The numbers that follow are not calculations or measurements: all are machine-learned estimates of what the specified method would give. Some random noise has been added.

Going by ML-HSE06, the pair binding energy (neutral pair from neutral constituents, energy cost of separating the pair) for interstitial Mn next to interstitial Zn in hexagonal La2O3 (P-3m1) should be 1.0 eV.
We consider a pair made of tellurium replacing arsenic and iron replacing aluminum in aluminum arsenide, for which the ML-HSE06 Eb (neutral defects, positive if bound) is about 0.6 eV.
The entry for Co on C's site next to interstitial B in C (Fd-3m) records the ML-HSE06 complex binding energy for neutral pair from neutral constituents (energy released on pairing) as 5.98 eV.
We report the ML-HSE06 E_bind (neutral defects, energy released on pairing) for a titanium vacancy defect complexed with lithium replacing titanium (VTi–LiTi) in rutile O2Ti as 0.1 eV.
Method: ML-HSE06; property: Eb (neutral defects, > 0 is attractive); structure: a complex of substitutional Ba on the Ge site and substitutional Sb on the O site in rutile GeO2 (P4_2/mnm); value: about 4.2 eV.
Applied to the Ni_Si–Zn_Si center in 4H-carborundum, ML-HSE06 gives the binding energy (positive if they attract) (between neutral defects) as 0.5 eV.
Density functional theory with ML-HSE06 puts the defect binding energy (pair and separate parts all uncharged, positive means bound) for a pair of adjacent defects in monolayer tungsten diselenide comprising Bi substituting for W and the W monovacancy at 1.0 eV.
The ML-HSE06 number for the binding energy (positive if they attract) (between neutral defects) of P_{Y}-B_{i} in C-type yttrium sesquioxide is about 4.17 eV.
Question: For the complex formed by La incorporated on the Zn sublattice and an interstitial H atom in zincblende zinc(II) selenide (F$\bar{4}$3m), what is the association energy (> 0 is attractive) for neutral pair from neutral constituents in ML-HSE06? Answer: 1.6 eV.
For the binding energy (separated minus paired, all defects neutral) of a single C adatom immediately neighbouring one Ta atom adsorbed on the sheet in monolayer molybdenum diselenide, ML-HSE06 yields 1.0 eV.
Entry for a Bi-on-Al substitution complexed with a S-on-N substitution in 2H-AlN: ML-HSE06 binding energy Eb (neutral defects, isolated defects minus complex) = about 0.28 eV.
Applied to the P–Cu complex (P_S–Cu_i) in 2H-MoS2, ML-HSE06 gives the binding energy Eb for neutral defects (isolated defects minus complex) as 1.4 eV.
In the case of the vacancy–Co complex (Vac_{Ti}–Co_{Ti}) in anatase TiO2, the binding energy E_b for neutral defects (positive if bound) from ML-HSE06 is -0.8 eV.
The ML-HSE06 functional places the binding energy of the complex for neutral pair from neutral constituents (energy released on pairing) for the (Mg_{In} + Al_{i}) complex in bixbyite diindium trioxide (Ia-3) at about 4.35 eV.
With exchange and correlation described by ML-HSE06, the binding energy of the complex (neutral defects, positive means attraction) for interstitial Ag next to interstitial Pt in alpha-quartz GeO2 (P3121) is 1.3 eV.
Within the ML-HSE06 approximation, the Eb (positive means attraction) for neutral pair from neutral constituents for Cr on Zn's site next to Fe on Zn's site in wurtzite ZnO (P63mc) takes the value 0.33 eV.
